Co(0001) on a TiB(101) substrate by ML-r²SCAN+rVV10 → spacing 1.5 Å
Ir(001) on a RuB2(110) substrate by ML-r²SCAN+rVV10 → spacing 1.7 Å